Surrogate-model predictions

* monoclinic HfO2, nearest-neighbour pair of the H_i defect and As at a site normally held by O: surrogate HSE06 (remark: shallow levels aren't counted) 0/-2 level, VBM-referenced 4.45 eV
* 4H-SiC (space group P63mc), Au substituting for C paired with a S_Si substitution: estimated HSE06 (remark: shallow levels aren't counted) thermodynamic 0/-1 level above the valence band 2.1 eV
* Hf0.5Zr0.5O2 in hafnia's polar orthorhombic form, with Hf and Zr in alternate (001) planes, Al occupying one Zr site and the Mg_Zr substitutional defect side by side: surrogate HSE06 (remark: shallow levels aren't counted) transition level above valence band (-1/-3) 1.74 eV
* alpha-Al2O3, carbon replacing an aluminum atom next to an extra, interstitial carbon atom: estimated HSE06 (remark: shallow levels aren't counted) ε(+3/+2) − E_V 2.63 eV
* monoclinic ZrO2 (space group P21/c), Re on Zr's site next to Ti on Zr's site: ML-estimated HSE06 (remark: shallow levels aren't counted) (0/-1) level measured from the valence band maximum 3.84 eV
* wurtzite AlN, single Sn atom replacing Al in the first coordination shell of Be occupying one Al site: ML-predicted HSE06 (remark: shallow levels aren't counted) +1/0 thermodynamic level (from VBM) 0.46 eV